Machine-learning estimates, not calculations

Pm-3m HoTl(110) on P63/mcm Nb5N6(0001) / ML-predicted r2SCAN+rVV10 / work of separation 2.53 J/m²
D019 Ti3Al(0001)/Cu3Au-type NbIr3(111) / ML-predicted r2SCAN+rVV10 / work of separation 5.8 J/m²
Fm-3m Cs2GeF6(111) on Imma Zn2SnO4(101) [spinel (111)] / ML-predicted r2SCAN+rVV10 / work of separation 0.69 J/m²
cubic YPd3(110)/cubic LaPt2(110) / ML-predicted r2SCAN+rVV10 / work of separation 3.66 J/m²
anti-K2NiF4-type Ca4P2O(001)/tetragonal HgCdTe2(112) [zincblende (110)] / ML-predicted r2SCAN+rVV10 / work of separation 0.47 J/m²
I4/mmm TiAl3(101) on P6/mmm BaAg5(0001) / ML-predicted r2SCAN+rVV10 / work of separation 2.34 J/m²
tetragonal TiAl(110)/tetragonal Pt2Si(100) / ML-predicted r2SCAN+rVV10 / work of separation 3.66 J/m²
orthorhombic perovskite GdGaO3(100)/bixbyite Ho2O3(110) / ML-predicted r2SCAN+rVV10 / work of separation 1.96 J/m²